# Output of a DFT surrogate for known or invented materials

NiGa on 4H-SiC(0001) | ML-DFT-r2SCAN | energy per unit interface area: 1.63 J/m^2